ML estimates for real and hypothetical materials.

| crystal | space group | functional | cohesion energy calculated with SO coupling [eV per atom] |
|---|---|---|---|
| Li6Al2SiPd2Pt6 | R-3m | ML-r²SCAN | 4.3 |